Estimated by a model fitted to DFT

Compound	System	Theory	Pairing energy (Ca<sub>Al</sub><sup>×</sup> + Na<sub>i</sub><sup>•</sup> → (Ca<sub>Al</sub>-Na<sub>i</sub>)<sup>•</sup>, > 0 is attractive) [eV]
AlN (aluminum nitride)	Ca<sub>Al</sub>–Na<sub>i</sub>	ML-predicted HSE06 hybrid DFT	0.41